Learned estimates of DFT results for real and hypothetical materials (not first-principles results):

Calculations on the 1L SnSe2/Ir(110) interface with ML-r²SCAN+rVV10 yield a work per unit area to rigidly separate the interface of 4.90 J/m2.

With ML-r²SCAN+rVV10, we obtain for the 1L α-In2Se3 (octahedral In down)/VN(100) interface a work per unit area to rigidly separate the interface of 0.75 J/m2.

Calculations on the 1L GaTe/Cu3Au(111) interface with ML-r²SCAN+rVV10 yield a work per unit area to rigidly separate the interface of 0.73 J/m2.

With ML-r²SCAN+rVV10, we obtain for the 1L h-BN/Bi(01-12) interface a work per unit area to rigidly separate the interface of 0.27 J/m2.

With ML-r²SCAN+rVV10, we obtain for the 1L Sb2Te3/Mg(10-10) interface a work per unit area to rigidly separate the interface of 0.82 J/m2.

With ML-r²SCAN+rVV10, we obtain for the 1L GaTe/Rh(111) interface a work per unit area to rigidly separate the interface of 1.46 J/m2.

With ML-r²SCAN+rVV10, we obtain for the 1L SnS2/In(001) interface a work per unit area to rigidly separate the interface of 0.86 J/m2.

With ML-r²SCAN+rVV10, we obtain for the 1L ZrS3/Ru(11-20) interface a work per unit area to rigidly separate the interface of 5.13 J/m2.

Calculations on the 1L GaSe/Cu3Au(111) interface with ML-r²SCAN+rVV10 yield a work per unit area to rigidly separate the interface of 0.56 J/m2.

Calculations on the 1L HfSe2/Ir(100) interface with ML-r²SCAN+rVV10 yield a work per unit area to rigidly separate the interface of 1.54 J/m2.

Calculations on the 1L WS2/ZrTe2 interface with ML-r²SCAN+rVV10 yield a work per unit area to rigidly separate the interface of 0.27 J/m2.

With ML-r²SCAN+rVV10, we obtain for monolayer α-In2Se3 (octahedral In down) on NiAl(110) a work per unit area to rigidly separate the interface of 2.31 J/m2.

Calculations on the 1L PtTe2/NbS2 interface with ML-r²SCAN+rVV10 yield a work per unit area to rigidly separate the interface of 0.40 J/m2.

Calculations on the 1L BiOCl/Ir(110) interface with ML-r²SCAN+rVV10 yield a work per unit area to rigidly separate the interface of 0.78 J/m2.

Calculations on the 1L PbI2/In(001) interface with ML-r²SCAN+rVV10 yield a work per unit area to rigidly separate the interface of 0.24 J/m2.

With ML-r²SCAN+rVV10, we obtain for the 1L MoSi2N4/PtTe interface a work per unit area to rigidly separate the interface of 0.30 J/m2.

Calculations on the 1L PdSe2/In(001) interface with ML-r²SCAN+rVV10 yield a work per unit area to rigidly separate the interface of 0.68 J/m2.

Calculations on the 1L Bi2Te3/Ru(10-10) interface with ML-r²SCAN+rVV10 yield a work per unit area to rigidly separate the interface of 3.34 J/m2.

With ML-r²SCAN+rVV10, we obtain for the 1L MoSi2N4/Td-MoTe2 interface a work per unit area to rigidly separate the interface of 0.27 J/m2.

Calculations on the 1L SnSe2/Rh(110) interface with ML-r²SCAN+rVV10 yield a work per unit area to rigidly separate the interface of 4.80 J/m2.

Calculations on the 1L PtSe2/TiSe2 interface with ML-r²SCAN+rVV10 yield a work per unit area to rigidly separate the interface of 0.28 J/m2.

Calculations on the 1L Bi2Te3/NbSe2 interface with ML-r²SCAN+rVV10 yield a work per unit area to rigidly separate the interface of 0.28 J/m2.

Calculations on monolayer ZrS3 on HfN(100) with ML-r²SCAN+rVV10 yield a work per unit area to rigidly separate the interface of 3.63 J/m2.

Calculations on monolayer BiOBr on TaSe2 with ML-r²SCAN+rVV10 yield a work per unit area to rigidly separate the interface of 0.23 J/m2.